Values estimated by a neural network (not calculations)

1. C$_{6}$H$_{14}$N$_{4}$ (space group P2$_{1}$/c): ML-r2SCAN shifted to the HSE06 gap with spin–orbit coupling direct absorption onset at α = 10 μm⁻¹ 5.45 eV
2. Na$_{3}$Y$_{3}$TiS$_{8}$ (space group R$\bar{3}$m): ML-r2SCAN shifted to the HSE06 gap direct absorption onset at α = 10 μm⁻¹ 2.82 eV
3. CuTa$_{2}$PS$_{10}$ (space group C2/c): ML-r2SCAN+rVV10 shifted to the HSE06 gap direct absorption onset at α = 10 μm⁻¹ 2.74 eV
4. C$_{17}$H$_{16}$Te$_{2}$O$_{3}$ (space group P$\bar{1}$): ML-r2SCAN+rVV10 shifted to the HSE06 gap direct absorption onset at α = 10 μm⁻¹ 3.14 eV
5. CuZn$_{2}$AlS$_{4}$ (space group Pmmm): ML-r2SCAN shifted to the HSE06 gap direct absorption onset at α = 10 μm⁻¹ 4.17 eV
6. SiF5 (space group P212121): ML-r2SCAN+U+rVV10 shifted to the HSE06 gap direct absorption onset at α = 10 μm⁻¹ 8.25 eV
7. BaFeO$_{2}$I (space group C2/m): ML-r2SCAN+U shifted to the HSE06 gap direct absorption onset at α = 10 μm⁻¹ 3.66 eV
8. Na3Li3MgZnF14 (space group C2/m): ML-r2SCAN shifted to the HSE06 gap direct absorption onset at α = 10 μm⁻¹ 3.15 eV
9. Nd$_{3}$SmPa$_{4}$O$_{16}$ (space group P$\bar{4}$m2): ML-r2SCAN shifted to the HSE06 gap direct absorption onset at α = 10 μm⁻¹ 5.24 eV
10. Mg$_{4}$Zn$_{6}$Si$_{3}$S$_{16}$O$_{8}$ (space group P$\bar{1}$): ML-r2SCAN shifted to the HSE06 gap direct absorption onset at α = 10 μm⁻¹ 4.48 eV
11. MgGa$_{2}$TeSe$_{6}$ (space group C2/c): ML-r2SCAN+rVV10 shifted to the HSE06 gap direct absorption onset at α = 10 μm⁻¹ 1.98 eV
12. AgLiPdS$_{2}$ (space group Imm2): ML-r2SCAN+rVV10 shifted to the HSE06 gap direct absorption onset at α = 10 μm⁻¹ 2.34 eV
13. KUCl$_{5}$ (space group Pmn2$_{1}$): ML-r2SCAN+U shifted to the HSE06 gap direct absorption onset at α = 10 μm⁻¹ 4.81 eV
14. In$_{2}$NpBr$_{6}$ (space group P$\bar{3}$1m): ML-r2SCAN+rVV10 shifted to the HSE06 gap direct absorption onset at α = 10 μm⁻¹ 2.11 eV
15. K3UH7 (space group P2/c): ML-r2SCAN shifted to the HSE06 gap direct absorption onset at α = 10 μm⁻¹ 3.88 eV
16. Fr$_{9}$Cs$_{6}$Np$_{10}$Ag$_{5}$S$_{30}$ (space group C2/m): ML-r2SCAN+rVV10 shifted to the HSE06 gap direct absorption onset at α = 10 μm⁻¹ 2.37 eV